ZnCdSe (87.5% Zn)/GaAsP (62.5% P) heterojunction, coherently strained to (110)-oriented Ge by ML-HSE06+SOC (remark: this method failed a lab check) => valence band lineup (first layer measured from the second layer) -0.7 eV
SiAlYOxNy glass (Si:Al:Y = 59:29:12, O:N = 50:50) by ML-r2SCAN (remark: a learned potential made the glass) => DC dielectric constant 9
trigonal KTi₃N₄ (space group #156) by ML-r2SCAN => enthalpy of formation -1.5 eV per atom
ThN(100) [Fm-3m]/AgAlTe₂(110) [I-42d] interface by ML-r2SCAN+rVV10 (remark: this method failed a lab check) => ideal work of separation 1.3 J/m²
Na(110) on WO3(010) (monoclinic tungsten trioxide structure) by ML-r2SCAN+rVV10 with HSE06 band edges => electron Schottky barrier -0.1 eV
rhombohedral As₂Te₂Se (space group #166), (0001) slab by ML-RPBE => carbon adsorption energy calculated with the RPBE functional 4.8 eV
Pt (space group Fm-3m), dilute P solute by ML-r2SCAN => impurity solution energy relative to its pure element 0.4 eV
In₀.₃₇₅Ga₀.₆₂₅As₀.₄₃₇₅P₀.₅₆₂₅/Al₀.₅Ga₀.₅As₀.₈₁₂₅Sb₀.₁₈₇₅ heterojunction, coherently strained to (001)-oriented GaAs by ML-HSE06+SOC (remark: this method failed a lab check) => conduction band lineup (second layer measured from the first layer) 0.3 eV
La₀.₅Bi₀.₅Al₀.₂₅Sc₀.₇₅O₃/PbTiO₃ heterojunction, coherently strained to (001)-oriented SrTiO₃ by an ML model of a dielectric-dependent hybrid+SOC (remark: this method failed a lab check) => conduction band lineup (second layer measured from the first layer) -1.0 eV
rhombohedral Ba₂Sr₃Ca₃HfSe₁₀ (space group #166) by ML-r2SCAN+rVV10 (remark: without LO-TO splitting) => highest optical phonon frequency at Γ 236 1/cm
GaHfLaOxNy glass (Ga:Hf:La = 44:38:18, O:N = 60:40) by ML-r2SCAN+rVV10 (remark: a learned potential made the glass) => Young's modulus E 119 GPa
trigonal Mg₇In₂ (space group #162), (21-30) slab by an ML model of the study of adsorption in HSE06+D4 (starting from r2SCAN's structures) => HSE06+D4 adsorption energy of oxygen -2.0 eV
orthorhombic Sr₄Pt₃Cu (space group #25) by ML-r2SCAN => modulus of rigidity 24 GPa
InAs/InAlSb (62.5% In) heterojunction, coherently strained to (001)-oriented InAs₀.₃₇₅P₀.₆₂₅ by ML-HSE06+SOC (remark: this method failed a lab check) => conduction band lineup (second layer measured from the first layer) 1.0 eV
rhombohedral Li₄Zn₃S₅ (space group #160), point defect S_Li by ML-HSE06 (remark: further charges may be stable) => (0/+) donor level above the valence band 1.0 eV
Al₀.₁₂₅Ga₀.₈₇₅As₀.₅P₀.₅/GaAs heterojunction, coherently strained to (001)-oriented GaAs₀.₈₇₅P₀.₁₂₅ by ML-HSE06+SOC (remark: this method failed a lab check) => conduction band lineup (second layer measured from the first layer) -0.3 eV
triclinic Rb₂Ca₂In₄AgI₁₇ (space group #1) by ML-r2SCAN+rVV10 => estimated energy gap 2.2 eV
tetragonal Pd₃Sb (space group #123) by ML-r2SCAN => modulus of rigidity 34 GPa
Pb(111) on TaB(111) (CrB structure) by ML-r2SCAN+rVV10 (remark: this method failed a lab check) => ideal work of separation 1.8 J/m²
monoclinic CuPt₄Te₈ (space group #8) by ML-HSE06 => estimated energy gap 0.0 eV
cubic Mg₆TiO₈ (space group #225), point defect Te_O by ML-HSE06 (remark: further charges may be stable) => (0/+) donor level above the valence band 2.2 eV
a-SiO₂/a-HfO₂ interface with B–In oxide interlayer (cation ratio 50:50) by ML-r2SCAN (remark: a learned potential made the glass; this method failed a lab check; the HfO2 is largely crystalline) => shift in threshold voltage -0.12 V
AlBaOxNy glass (Al:Ba = 70:30, O:N = 58:42) by ML-r2SCAN+rVV10 (remark: a learned potential made the glass) => mass density 4.1 g cm⁻³
Cu2HgSiSeS3 (space group Cm) by ML-r2SCAN+rVV10 => r2SCAN-BTE orientationally averaged lattice thermal conductivity at 300 K in the isotopically pure limit 1.3 W m⁻¹ K⁻¹
La₀.₄₃Si₀.₃₇Al₀.₂O₁.₆₈₅ glass by ML-HSE06 (remark: a learned potential made the glass) => estimated band gap including tail states 5.6 eV
monoclinic Na₄CdSi₂Se₆ (space group #5) by ML-r2SCAN => incompressibility 29 GPa
monolayer PtS₂ supported on Ag(111) by ML-r2SCAN+rVV10 with HSE06 band edges (remark: this method failed a lab check) => electron Schottky barrier 0.8 eV
AgCu₂PS₄(110) [Pmn2₁]/Y₆WO₁₂(01-12) [R-3] heterojunction by ML-r2SCAN+rVV10 with HSE06 band edges => valence band lineup (film measured from the substrate) 1.7 eV
Hf₀.₅₃Sc₀.₂₇Al₀.₂O₁.₇₆₅ glass by ML-r2SCAN+rVV10 (remark: a learned potential made the glass) => Young's modulus E 148 GPa
monoclinic Sr₂GaTaO₆ (space group #14), neutral point defect Vac_O, O-rich by ML-HSE06 => ΔE_f 5.8 eV
orthorhombic Ba₂₂ZnSn₂₁Bi₂₈Sb₂ (space group #65) by ML-r2SCAN => modulus of rigidity 18 GPa
Si₀.₀₈As₀.₄₄Se₀.₄₈ glass by ML-HSE06 (remark: a learned potential made the glass) => estimated band gap E_g excluding band-tail states 2.2 eV